# ML estimates for possibly hypothetical materials (not simulated directly)

[ML-r2SCAN+U] Fe2Mn2O7 (C2/m, monoclinic): effective mass (holes) = 2.9 m_0
[ML-HSEsol] MgB4Te7 (C2) (remark: without LO-TO splitting): maximum zone-center phonon frequency (no LO-TO splitting) = 634 cm^-1
[ML-DFT-HSE06] BaKF3 (P63cm, hexagonal): E_form = -3.5 eV/atom
[ML-r2SCAN+rVV10] AsSc2Te4 (C2/m): E_form = -0.9 eV/atom
[ML-RPBE] Ga6Fe7 (R-3m, rhombohedral), (0001) facet: RPBE-calculated hydrogen adsorption energy ΔE_H* = -0.6 eV
[ML-BEEF-vdW, on RPBE's structures] InRhRuSc (F-43m, cubic), (1 1 0) facet: E_ads of CO (BEEF-vdW) = -2.4 eV
[ML-DFT-HSE06] BaGeSi3O9 (P-6c2, hexagonal), substitutional potassium on the barium site (K(Ba)) (remark: further charges may be stable): ε(0/-1) − E_v = 0.6 eV
[an ML model of a dielectric-dependent hybrid with spin–orbit coupling] BaSn0.25Ti0.75O3/PbTiO3 on BaSn0.25Ti0.75O3(001) (remark: this method failed a lab check): VBO (BaSn0.25Ti0.75O3 relative to PbTiO3) = -1.2 eV
[ML-r2SCAN+rVV10] Mn2CaSb2 (P-3m1, trigonal), at 300 kelvin: k_L (no isotope scattering) = 6 W m-1 K-1
[ML-r2SCAN+rVV10 with HSE06 band edges] PtSe2 monolayer contacted by Tl(10-10) (remark: this method failed a lab check): electron Schottky barrier = 0.6 eV
[ML-r2SCAN+rVV10] RbNdS2(10-11) (R-3m) with a MoP(10-10) (P-6m2) overlayer, lattice match 2 (remark: this method failed a lab check): work of separation W_sep = 0.5 J/m²
[ML-DFT-HSE06] TaCa2N3 (C2/c, monoclinic), (1 1 0) facet, from the bulk band edges: IP = 3.1 eV